Estimates, from a fitted model

Columns: ML-estimated formation enthalpy [eV per atom]; ML-estimated Debye characteristic temperature [K]; ML-estimated volume modulus [GPa]; ML-estimated thermal conductivity λ [W m⁻¹ K⁻¹]; ML-estimated highest phonon frequency [cm⁻¹]
YbAgBr4: -1.5 132 21.3 0.64 202
Ta2Ru: -0.33 324 248 26.2 231
TiSnF6: -3.1 275 35.3 1.20 638
Eu9Te2O12F15: -3.4 328 100 2.40 678
BaCe0.92Y0.08O2.975: -3.5 369 108 2.83 576
HfSi3: -0.46 485 132 26.0 418
CdSi3SeO10: -2.2 434 64 2.78 1118
Ti0.76Cu0.24H2: -0.33 570 109 14.7 1595
CoGe2: -0.14 397 143 33.5 274
NaH2ClO: -1.5 328 22.6 1.85 2468
Fe7AgO11: -1.6 504 189 5.6 707
AgH2N: 0.08 217 25.1 2.10 2891
NNa4Al(SeO4)2: -1.7 379 45.2 1.33 1060
K2NaLuCl6: -2.4 212 21.1 1.17 288
Rh0.67Te1.94Ti0.06: -0.40 240 83 2.95 236
CeP5: -0.68 328 50 3.72 484